ML-r²SCAN predicts that the Mg7Ta7Fe8Ge (111) surface (space group Cmcm) has an adsorption energy of H2O by r2SCAN of -0.91 eV.

ML-r²SCAN gives the Cd15PdAu15 (411) surface (space group I-43m) an adsorption energy of OH by r2SCAN of 0.07 eV.

an ML model of the study of adsorption in HSE06 (starting from r²SCAN's structures) gives the Rh3Tl2 (0001) surface (space group P63/mmc) an adsorption energy of H by HSE06 of -0.71 eV.

an ML model of the study of adsorption in HSE06+D4 (starting from r²SCAN's structures) gives the La2Pd4GeP3 (110) surface (space group P4mm) an adsorption energy of H by HSE06+D4 of -0.36 eV.

an ML model of the study of adsorption in HSE06+D4 (starting from r²SCAN's structures) predicts that the Sc5Mg2Hf (332) surface (space group I4/mmm) has an adsorption energy of S by HSE06+D4 of -3.88 eV.

ML-RPBE predicts that the DyAgAl (11-21) surface (space group P-62m) has an adsorption energy of CH3 by RPBE of 0.24 eV.

ML-r²SCAN predicts that the (001) surface of SrCa2Zn2Si2 (space group Immm) has an adsorption energy of H2O by r2SCAN of -0.82 eV.

an ML model of the study of adsorption in HSE06 (starting from r²SCAN's structures) gives a (001) slab of NiCo2O4 (nickel cobaltite) (space group P21/m) an adsorption energy of H by HSE06 of -0.79 eV.

an ML model of the study of adsorption in HSE06 (starting from r²SCAN's structures) gives the Ba2AlRuO6 (110) surface (space group Fm-3m) an adsorption energy of OH by HSE06 of 0.34 eV.

ML-RPBE gives the Na9Ta9Zn2 (011) surface (space group Pmma) an adsorption energy of H by RPBE of -0.31 eV.

ML-RPBE gives the AcInGe (010) surface (space group Cmcm) an adsorption energy of C by RPBE of 3.31 eV.

ML-RPBE predicts that the Al2Cu2Ga (010) surface (space group Cmmm) has an adsorption energy of C by RPBE of 3.14 eV.

an ML model of the study of adsorption in HSE06 (starting from r²SCAN's structures) gives the HoRhGa (112) surface (space group I4/mmm) an adsorption energy of O by HSE06 of -1.36 eV.

an ML model of the study of adsorption in HSE06 (starting from r²SCAN's structures) predicts that the Al2PdAu2 (001) surface (space group I4/mmm) has an adsorption energy of CH3 by HSE06 of 0.88 eV.

ML-r²SCAN gives the Ir3Fe (110) surface (space group Pm-3m) an adsorption energy of H2O by r2SCAN of -0.61 eV.

ML-r²SCAN predicts that the Ca3Ga2N4 (101) surface (space group I41/acd) has an adsorption energy of O by r2SCAN of -0.19 eV.

ML-RPBE predicts that the BeSiP2 (110) surface (space group I-42d) has an adsorption energy of N by RPBE of 0.66 eV.

an ML model of the study of adsorption in HSE06+D4 (starting from r²SCAN's structures) gives the LaCo8Si5 (102) surface (space group I4/mcm) an adsorption energy of O by HSE06+D4 of -1.29 eV.

ML-RPBE gives the YNiAlO (001) surface (space group P4/nmm) an adsorption energy of H by RPBE of -0.38 eV.

ML-BEEF-vdW, on RPBE's structures gives the (11-20) surface of Y3Ni8Sn (space group R3m) an adsorption energy of O by BEEF-vdW of -1.84 eV.

an ML model of the study of adsorption in HSE06 (starting from r²SCAN's structures) gives the (001) surface of KRhAsF (space group P4/nmm) an adsorption energy of OH by HSE06 of 0.58 eV.

an ML model of the study of adsorption in HSE06+D4 (starting from r²SCAN's structures) gives the Ru2GeSi2 (11-20) surface (space group P-3m1) an adsorption energy of O by HSE06+D4 of -0.42 eV.

ML-r²SCAN gives the full-Heusler Co2MnGe (110) surface an adsorption energy of H2O by r2SCAN of -0.69 eV.

ML-RPBE predicts that the ThEr3 (0001) surface (space group P63/mmc) has an adsorption energy of H by RPBE of -0.85 eV.

ML-r²SCAN gives the SrCaAg2 (011) surface (space group Pmma) an adsorption energy of H by r2SCAN of -0.47 eV.

ML-RPBE gives the (10-11) surface of GdTiSbO6 (space group P312) an adsorption energy of CO by RPBE of -0.41 eV.

ML-r²SCAN predicts that the CsAu3Sn3 (121) surface (space group Pmmn) has an adsorption energy of COOH by r2SCAN of -0.79 eV.

ML-RPBE gives the (010) surface of Y2PdCuGa4 (space group P2/m) an adsorption energy of NH2 by RPBE of -0.74 eV.

ML-RPBE predicts that the SnGeC (001) surface (space group C2/m) has an adsorption energy of H by RPBE of 0.13 eV.

an ML model of the study of adsorption in HSE06+D4 (starting from r²SCAN's structures) predicts that the (112) surface of Pt12InSn3 (space group P4/mmm) has an adsorption energy of CO by HSE06+D4 of -2.25 eV.

ML-RPBE gives the ZrLiSiAs (110) surface (space group I-43m) an adsorption energy of CH3 by RPBE of 0.54 eV.

ML-RPBE predicts that the LaRh2In2 (100) surface (space group P4/nmm) has an adsorption energy of CO by RPBE of -1.75 eV.